Estimated by a model fitted to DFT

InGaZnO4 (P2/m), Y at a Zn site paired with Zr in place of one In atom, an ordered alloy; estimated HSE06; binding energy for Y_Zn(+1) + Zr_In(+1) → Y_Zn–Zr_In(+2) -0.12 eV
zinc-blende GaAs, Sn in place of one Ga atom next to an As atom at an interstitial site; surrogate HSE06; binding energy (positive if they attract) (Sn_Ga(+1) + As_i(+1) → Sn_Ga–As_i(+2)) -0.35 eV
ZnSe (F-43m), +3 state of vacancy-assisted F on Se sites (with V_Se), zinc-blende; ML-r2SCAN; long-range migration barrier 1.51 eV
A-type La2O3, single Sn atom replacing La in the first coordination shell of one C atom in place of a host O atom; estimated HSE06 (remark: shallow levels aren't counted); location of ε(+5/+3) above the valence band edge 2.61 eV
β-Si3N4, substitutional Hf on the Si site in the first coordination shell of Ta occupying one Si site; ML-predicted HSE06 (remark: shallow levels aren't counted); E(0/-1) − E_VBM 4.14 eV
bulk hexagonal BN, nearest-neighbor pair of Be on the B site and an As_B substitution; estimated HSE06; complex binding energy for total charge 0 1.12 eV
wurtzite GaN (P63mc), In on Ga's site next to interstitial vanadium (V, which isn't a vacancy); ML-predicted HSE06 (remark: shallow levels aren't counted); (+3/+2) charge transition level above the VBM 1.23 eV
zinc-blende InP, nearest-neighbor pair of an extra, interstitial P atom and a Cr atom at an interstitial site; ML-estimated HSE06; charge-neutral pair binding energy 1.22 eV
2H-MoS2 (P63/mmc), In_Mo substitutional defect with Mg on the Mo sublattice as its nearest neighbour; ML-predicted HSE06; binding energy associated with In_Mo(-1) + Mg_Mo(0) → In_Mo–Mg_Mo(-1) 0.65 eV
ZnTe (F-43m), Si at a site normally held by Zn and the C_i defect on neighbouring sites; ML-predicted HSE06; pair binding energy at total charge -2 1.11 eV
zinc-blende SiGe, Sn_Ge substitutional defect in the first coordination shell of an empty Ge lattice site, an ordered alloy; ML-estimated HSE06 (remark: shallow levels aren't counted); -1/-2 level relative to the VBM 0.72 eV
MgO, +3 state of the Re interstitial, rock-salt; ML-estimated r2SCAN; energy barrier for diffusion (excluding formation) 1.87 eV
sinoite (Si2N2O), N substituting for O next to a Cr atom at an interstitial site; ML-HSE06; binding energy of the complex formed via N_O(0) + Cr_i(+1) → N_O–Cr_i(+1) 2.01 eV
rutile GeO2, 1NN complex of the N interstitial with Mg on the Ge sublattice; surrogate HSE06; binding energy of the pair in charge state -3 -0.69 eV
polar orthorhombic HfO2, Mg on the Hf sublattice paired with interstitial O at nearest-neighbour distance; ML-predicted HSE06; pair binding energy (Mg_Hf(-2) + O_i(0) → Mg_Hf–O_i(-2)) 0.54 eV
α-Al2O3, Sn on Al's site next to Te on O's site; ML-predicted HSE06; binding energy, neutral complex from neutral partners 0.62 eV
rhombohedral LaAlO3 (R-3c), Cd on La's site next to a vacancy of La; ML-predicted HSE06; binding energy (positive if they attract) (Fermi level at the valence band's top) 0.61 eV
zinc-blende GaSb, nearest-neighbour pair of one F atom in an interstitial position and an interstitial C atom; ML-predicted HSE06; binding energy of the neutral pair 0.61 eV
Si-I, first-neighbour pair formed by Be substituting for Si and the Sn_Si substitutional defect; estimated HSE06 (remark: shallow levels aren't counted); transition level for 0/-1 relative to the VBM 0.1 eV
Ge-I, interstitial Ge atom in the first coordination shell of Te on the Ge sublattice; surrogate HSE06; fixed-charge binding energy (q = +2) 0.19 eV
4H-SiC, Li_i interstitial beside interstitial H; surrogate HSE06; pair binding energy at total charge 0 1.2 eV
low quartz (SiO2), nearest-neighbour pair of Be substituting for Si and a single Hf atom replacing Si; ML-predicted HSE06 (remark: shallow levels aren't counted); transition level above valence band (+1/0) 0.06 eV
monoclinic ZrO2, F on O's site next to interstitial Mn; ML-estimated HSE06; binding energy of the +1 complex 0.08 eV
TiO2 (P42/mnm), interstitial Ta diffusion, rutile, charge +3; ML-HSE06; long-range migration barrier 1.73 eV
GaP, interstitial Y carrying total charge +1, zinc-blende; surrogate r2SCAN; migration barrier 1.42 eV
ZnO, N on interstitial sites, q = +3, wurtzite; ML-estimated r2SCAN; migration barrier 1.41 eV
CoSi2 (Fm-3m), S migration by the vacancy mechanism, fluorite-type, on Co's site, paired with a vacancy of Co; ML-estimated r2SCAN; kinetic barrier to long-range diffusion 2.82 eV
Hf0.5Zr0.5O2 in hafnia's polar orthorhombic form, with Hf and Zr in alternate (001) planes, nearest-neighbor pair of P in place of one Zr atom and F substituting for O; surrogate HSE06; binding energy for E_F pinned at the host's own trapped hole's level 0.14 eV
Ga2O3, Ga-site Cd with an adjacent Ga vacancy with charge -4, β-phase; ML-estimated r2SCAN; energy barrier for diffusion (excluding formation) 1.99 eV
C (Fd-3m), nearest-neighbor pair of an extra, interstitial Na atom and a C atom at an interstitial site; ML-predicted HSE06 (remark: shallow levels aren't counted); location of ε(0/-1) above the valence band edge 3.5 eV
SnO2 (P42/mnm), +4 state of Ge interstitial, rutile; surrogate HSE06; activation energy for migration 0.54 eV
tetragonal SrTiO3, C on O's site next to Ga on Ti's site; estimated HSE06; defect-pair binding energy for C_O(-2) + Ga_Ti(-1) → C_O–Ga_Ti(-3) 0.02 eV